ML estimates for possibly hypothetical materials (not simulated directly)

We ran ML-r2SCAN+rVV10 on a film of hafnium carbide (100) [Fm$\bar{3}$m] on lithium(110) [Im$\bar{3}$m] (remark: this method failed a lab check) and found that its work of separation is 1.68 J/m².
We ran ML-r2SCAN+U on CaS$_3$O$_9$ (No. 9) and found that its shear modulus is 8.7 GPa.
We ran ML-r2SCAN on a learned potential's paths on Ni vacancy hopping in Mg$_2$NiGe$_2$ (No. 12) (path: the easiest) and found that its migration barrier is 1.33 eV.
We ran ML-r2SCAN+rVV10 on amorphous P$_{0.65}$Mg$_{0.18}$Si$_{0.13}$Hf$_{0.04}$O$_{2.145}$ (remark: a learned potential made the glass) and found that its density is 2.72 g/cm³.
When F vacancy hopping in Ra$_5$Sb$_3$F (No. 140) (ion charge: -1, path: the easiest) is calculated with ML-HSE06 on a learned potential's paths, the migration barrier is 2.02 eV.
When BaCa$_2$Yb$_6$O$_{12}$ (No. 174) is calculated with ML-HSE06 hybrid DFT, the electronic permittivity is 3.76.
When a substitutional Ti impurity at the Sb site (TiSb) in ordered GaSb$_{0.25}$As$_{0.75}$ (No. 215) (in the growth that favours it most) is calculated with ML-r2SCAN+rVV10 with HSE06 band edges (remark: further charges may be stable), the formation energy with Fermi level in mid gap is 1.79 eV.
When a film of copper tantalum sulfide (110) [P$\bar{4}$3m] on barium orthovanadate (0001) [R$\bar{3}$m] is calculated with ML-r2SCAN+rVV10 (remark: this method failed a lab check), the work of separation is 0.84 J/m².
When amorphous Ti$_{0.42}$Al$_{0.35}$Te$_{0.23}$O$_{1.825}$ is calculated with ML-r2SCAN+rVV10 (remark: a learned potential made the glass), the Young's modulus is 98 GPa.
We ran ML-HSE06 hybrid DFT on Y$_2$CrZrO$_6$ (No. 14) and found that its predicted band gap is 2.65 eV.
We ran ML-r2SCAN+rVV10 with HSE06 band edges on lanthanum aluminate (11$\bar{2}$0) [R$\bar{3}$c] on a silver sulfide (111) [Fm$\bar{3}$m] substrate, fit 4 and found that its valence offset (film less substrate) is -2.06 eV.
We ran ML-r2SCAN meta-GGA on La$_8$RuIr$_2$Pd (No. 10) and found that its formation energy is -0.54 eV/atom.
We ran ML-r2SCAN meta-GGA on a (010) slab of RbInO$_2$ (No. 33) and found that its ionization potential is 4.21 eV.
We ran ML-r2SCAN meta-GGA on CaCo$_4$Sn$_6$ (No. 121) and found that its formation energy is -0.09 eV/atom.
When a (110) slab of Cs$_3$PtBr$_5$ (No. 140) is calculated with ML-r2SCAN+rVV10, the surface energy is 0.23 J/m2.
We ran ML-r2SCAN meta-GGA on a neutral Sr vacancy defect (VSr) in Sr$_2$In$_2$(Al$_2$O$_5$)(AlO$_3$)$_2$ (No. 2) (Sr-rich) and found that its formation energy is 10.14 eV.
When PbGeSe4 (I41/amd) is calculated with ML-r2SCAN meta-GGA, the electronic permittivity by r2SCAN is 10.8.
We ran ML-r2SCAN+rVV10 with HSE06 band edges on SnSb$_2$Te$_4$(0001) [R$\bar{3}$m] on a lead iodide (0001) [P6$_3$mc] [4H polytype] substrate and found that its valence offset (film less substrate) is 1.89 eV.
When Bi3Zr on amorphous HfO2 with 2 O/nm² between them is calculated with ML-r2SCAN meta-GGA (remark: a learned potential made the glass), the unrelaxed work of separation is 2.07 J/m².
We ran ML-r2SCAN meta-GGA on the (010) surface of Na2GaS3 (Cc) and found that its ionization potential is 4.88 eV.
We ran ML-r2SCAN meta-GGA on the (Hf_Sc + Sc_Hf) defect complex in Sc$_4$HfN$_5$ (No. 71) (charge: 0) and found that its energy to exchange two nearby atoms is -0.21 eV.
When Al$_4$V$_{16}$C$_3$Cl$_9$ (No. 131) is calculated with ML-r2SCAN meta-GGA, the bulk modulus is 46.6 GPa.
When the (Ga_Y + Y_Ga) defect complex in YGa$_7$N$_8$ (No. 8) (charge: 0) is calculated with ML-r2SCAN meta-GGA, the energy to exchange two nearby atoms is -0.89 eV.
When BaY$_3$In$_4$Rh$_2$Au$_6$ (No. 194) is calculated with ML-r2SCAN meta-GGA, the formation energy is -0.73 eV/atom.